Surrogate-model predictions

At the estimated r2SCAN+rVV10 level, Al3Sc(111) in contact with N-terminated antiperovskite-structured Ti3AlN(001) (remark: this method has passed no lab check, and failed one on pairs that react) shows a separation work of 2.5 J m⁻². According to estimated r2SCAN+rVV10, TiAl(101) in contact with WC-terminated ζ-Fe2N-structured W2C(110) (remark: this method has passed no lab check, and failed one on pairs that react) has a separation work of 4.1 J m⁻². At the estimated r2SCAN+rVV10 level, bcc V(111) grown on fluorite-type NiSi2(111) shows an ideal work of separation (W_sep) of 4.4 J m⁻². At the estimated r2SCAN+rVV10 level, hexagonal Ta2AlC(0001) grown on cubic Yb(100) shows an ideal work of separation (W_sep) of 2.8 J m⁻². According to estimated r2SCAN+rVV10, Al(111) on Ta2O5(111) (B-type pentoxide structure) (remark: this method failed a lab check: a work of adhesion's change between two substrates) has a separation work of 1 J m⁻². At the estimated r2SCAN+rVV10 level, CoAl(110) in contact with fluorite-structured ThO2(111) (remark: this method failed a lab check: a work of adhesion's change between two substrates) shows a separation work of 1.1 J m⁻². At the estimated r2SCAN+rVV10 level, cubic V3Sb(110) grown on monoclinic TiS3(001) (remark: this method failed a lab check: work of separation) shows an ideal work of separation (W_sep) of 4.9 J m⁻². At the estimated r2SCAN+rVV10 level, orthorhombic MoP2(111) grown on hexagonal Co(10-11) shows an ideal work of separation (W_sep) of 3.9 J m⁻². According to estimated r2SCAN+rVV10, body-centered tetragonal In(101) grown on cuprite Cu2O(111) (remark: this method failed a lab check: work of separation) has an ideal work of separation (W_sep) of 1.4 J m⁻². At the estimated r2SCAN+rVV10 level, cubic Ca(111) grown on cubic Li2Te(111) (remark: this method failed a lab check: work of separation) shows an ideal work of separation (W_sep) of 0.6 J m⁻². At the estimated r2SCAN+rVV10 level, orthorhombic ScGe2(001) grown on orthorhombic BaAg2(011) shows an ideal work of separation (W_sep) of 1.4 J m⁻². At the estimated r2SCAN+rVV10 level, P63/mmc Ti2GaN(0001) on Pm-3m TmTl(111) shows an ideal work of separation (W_sep) of 3 J m⁻². At the estimated r2SCAN+rVV10 level, Hf(0001) on ZnAl2O4(001) (spinel structure) (remark: this method failed a lab check: a work of adhesion's change between two substrates) shows a separation work of 1.7 J m⁻². According to estimated r2SCAN+rVV10, orthorhombic BaTiO3(010) grown on trigonal CaMg2Sb2(0001) has an ideal work of separation (W_sep) of 1 J m⁻². According to estimated r2SCAN+rVV10, Pbcn Rh2O3(001) on F-43m InP(110) has an ideal work of separation (W_sep) of 2 J m⁻². According to estimated r2SCAN+rVV10, orthorhombic CuTe(001) grown on cubic InP(100) (remark: this method failed a lab check: work of separation) has an ideal work of separation (W_sep) of 0.4 J m⁻².